Mg16Al12Si (space group Cm) by ML-r2SCAN+rVV10, quasi-harmonic to first order → average linear CTE at 300 K (r2SCAN) 17.5 ×10⁻⁶ K⁻¹